Surrogate-model predictions

Formula	Functional	Remark	Work of separation [J/m²]
WN (0001) covered by PdAs2 (111)	surrogate r2SCAN+rVV10	-	3.67
Mn2Au (001) covered by AuSn4 (010)	surrogate r2SCAN+rVV10	-	2.53
TlI (001) covered by LuIr2 (110)	surrogate r2SCAN+rVV10	this method failed a lab check: work of separation	1.41
Pnnm NiSb2(010) on Fd-3m LaNi2(100)	surrogate r2SCAN+rVV10	-	2.78
TaN (11-20) (P-62m) covered by Sr2Nb5O9 (001)	surrogate r2SCAN+rVV10	-	2.09
NbGa3 (001) covered by AuSn (0001)	surrogate r2SCAN+rVV10	-	2.28
TaN (001) (rock salt type)/CuPd (110) interface	surrogate r2SCAN+rVV10	this method has passed no lab check, and failed one on pairs that react	3.03
delafossite-structured PtCoO2 (11−20)/Al3Sc (111) interface	surrogate r2SCAN+rVV10	this method has passed no lab check, and failed one on pairs that react	3.52
CdF2 (111) covered by TiTe2 (0001)	surrogate r2SCAN+rVV10	this method failed a lab check: work of separation	0.38
I41/amd Mo2N(001) on Cmcm NiB(110)	surrogate r2SCAN+rVV10	-	3.52
Pm-3m FeNi3(100) on Cmcm NbB(010)	surrogate r2SCAN+rVV10	-	4.77
Fd-3m YRh2(100) on P4/nmm BaHBr(001)	surrogate r2SCAN+rVV10	this method failed a lab check: work of separation	0.58
Nb5Se4 (110) covered by W2C (010)	surrogate r2SCAN+rVV10	-	2.77
Fm-3m CaF2(111) on R-3c Ga2O3(0001)	surrogate r2SCAN+rVV10	-	0.67
P63/mmc V2AlC(0001) on P-6m2 ZrTe(11-20)	surrogate r2SCAN+rVV10	-	2.91
ZnO (10-10) covered by Zn (0001)	surrogate r2SCAN+rVV10	this method failed a lab check: work of separation	1.21